Predictions of a model fitted to DFT for known or invented materials (not simulated directly).

## Ni2LiO6 (space group C2/c), temperature: 300 K
ML-r2SCAN+U results
lattice thermal conductivity κ_l in the absence of isotopic disorder: 6.0 W/(m K)